1. Fe₂TiO₅(110) slab (space group Pnnm): ML-r²SCAN IP 6.38 eV